Neural-network predictions for possibly hypothetical materials:

ML-HSE06 on a learned potential's paths run on Mn2GeS4 (P21/c), Mn migration by the vacancy mechanism, charge: 2, path: the easiest finished: migration energy barrier = 0.84 eV
ML-r2SCAN on a learned potential's paths run on orthorhombic Y3GaO6 (No. 36), vacancy-mediated O self-diffusion, ion charge: -2, path: the easiest finished: migration energy barrier = 0.81 eV
ML-r2SCAN+U on a learned potential's paths run on tetragonal Ba3As2O7 (No. 139), vacancy-mediated O self-diffusion, ion charge: -2, path: the easiest finished: migration energy barrier = 0.74 eV
ML-HSE06 on a learned potential's paths run on monoclinic Sr2IrTaS6 (No. 12), vacancy-mediated Sr self-diffusion, ion charge: 2, path: the easiest finished: migration energy barrier = 1.68 eV
ML-HSE06 on a learned potential's paths run on monoclinic Ba3ZnGe2 (No. 14), vacancy-mediated Ba self-diffusion, path: the easiest finished: migration energy barrier = 0.56 eV
ML-r2SCAN+rVV10 on a learned potential's paths run on tetragonal Ba4AsSe5 (No. 79), vacancy-mediated Ba self-diffusion, ion charge: 2, path: the easiest finished: migration energy barrier = 0.89 eV
ML-HSE06 on a learned potential's paths run on orthorhombic Ca5Ge2As6 (No. 55), vacancy-mediated Ca self-diffusion, ion charge: 2, path: the easiest finished: migration energy barrier = 0.55 eV
ML-r2SCAN on a learned potential's paths run on monoclinic Mn2Ta6O15(TeO3)2 (No. 12), Mn(i) migration, ion charge: 2, path: the easiest finished: migration energy barrier = 2.17 eV
ML-r2SCAN on a learned potential's paths run on rhombohedral Ra4HfO6 (No. 167), vacancy-mediated O self-diffusion, ion charge: -2, path: the easiest finished: migration energy barrier = 0.57 eV
ML-r2SCAN on a learned potential's paths run on CaPuO3 (Cmcm), Ca migration by the interstitial mechanism, path: the easiest finished: migration energy barrier = 0.55 eV
ML-r2SCAN on a learned potential's paths run on Mg29O28 (P4/mmm), Mg migration by the interstitial mechanism, charge: 1, path: the easiest finished: migration energy barrier = 1.82 eV
ML-r2SCAN on a learned potential's paths run on tetragonal Ta8CuC4N3 (No. 141), Cu(i) migration, path: the easiest finished: migration energy barrier = 0.51 eV
ML-HSE06 on a learned potential's paths run on tetragonal Pb4Zr3TiO12 (No. 107), vacancy-mediated Pb self-diffusion, ion charge: 2, path: the easiest finished: migration energy barrier = 2.92 eV
ML-r2SCAN on a learned potential's paths run on C10H8CoN8O2 (P-1), C migration by the interstitial mechanism, charge: 3, path: the easiest finished: migration energy barrier = 0.78 eV
ML-HSE06 on a learned potential's paths run on tetragonal Zr3SnO8 (No. 115), vacancy-mediated Zr self-diffusion, ion charge: 3, path: the easiest finished: migration energy barrier = 2.36 eV
ML-HSE06 on a learned potential's paths run on cubic Ba2SnGeO6 (No. 225), Ba(i) migration, ion charge: 2, path: the easiest finished: migration energy barrier = 0.58 eV
ML-r2SCAN on a learned potential's paths run on hexagonal Ta3N2 (No. 194), vacancy-mediated N self-diffusion, path: the easiest finished: migration energy barrier = 3.35 eV
ML-HSE06 on a learned potential's paths run on orthorhombic BaMn3S4 (No. 36), vacancy-mediated Mn self-diffusion, ion charge: 1, path: the easiest finished: migration energy barrier = 0.92 eV
ML-HSE06 on a learned potential's paths run on rhombohedral La4Bi2Te6S3 (No. 166), vacancy-mediated S self-diffusion, ion charge: -2, path: the easiest finished: migration energy barrier = 1.57 eV
ML-HSE06 on a learned potential's paths run on orthorhombic Na2S3 (No. 36), Na(i) migration, ion charge: 1, path: the easiest finished: migration energy barrier = 0.23 eV
ML-r2SCAN on a learned potential's paths run on orthorhombic LaAlN2 (No. 62), vacancy-mediated La self-diffusion, ion charge: 3, path: the easiest finished: migration energy barrier = 2.36 eV
ML-r2SCAN on a learned potential's paths run on orthorhombic ScZrGe2 (No. 38), Sc(i) migration, path: the easiest finished: migration energy barrier = 0.70 eV
ML-r2SCAN+rVV10 on a learned potential's paths run on Eu4OCl6 (P63mc), Eu migration by the interstitial mechanism, charge: 2, path: the easiest finished: migration energy barrier = 1.94 eV
ML-HSE06 on a learned potential's paths run on Ba2HfO4 (I4/mmm), O migration by the vacancy mechanism, charge: -2, path: the easiest finished: migration energy barrier = 0.58 eV
ML-HSE06 on a learned potential's paths run on rhombohedral CaIn2GeO6 (No. 146), Ca(i) migration, ion charge: 2, path: the easiest finished: migration energy barrier = 1.05 eV
ML-r2SCAN on a learned potential's paths run on monoclinic TeO3 (No. 14), vacancy-mediated O self-diffusion, ion charge: -2, path: the easiest finished: migration energy barrier = 1.19 eV
ML-r2SCAN on a learned potential's paths run on monoclinic MgZn15O16 (No. 8), vacancy-mediated Mg self-diffusion, ion charge: 3, path: the easiest finished: migration energy barrier = 1.96 eV
ML-r2SCAN on a learned potential's paths run on monoclinic CaLaC (No. 8), vacancy-mediated C self-diffusion, path: the easiest finished: migration energy barrier = 1.40 eV
ML-r2SCAN on a learned potential's paths run on tetragonal Li3SbS4 (No. 121), Li(i) migration, path: the easiest finished: migration energy barrier = 0.42 eV
ML-HSE06 on a learned potential's paths run on monoclinic Sc2Si2O7 (No. 12), vacancy-mediated Sc self-diffusion, ion charge: 3, path: the easiest finished: migration energy barrier = 1.70 eV
ML-r2SCAN on a learned potential's paths run on cubic MnCr7 (No. 225), vacancy-mediated Cr self-diffusion, path: the easiest finished: migration energy barrier = 1.33 eV
ML-r2SCAN+rVV10 on a learned potential's paths run on orthorhombic Li6Hf2TiSe9 (No. 26), Li(i) migration, ion charge: 1, path: the easiest finished: migration energy barrier = 0.32 eV